Output of a DFT surrogate

Crystal  Symmetry  Theory  DFT-RPBE adsorption energy E_ads of H [eV]
Pr3Sn3Ge8(010) surface  P2_1/c, #14  ML-RPBE  -0.1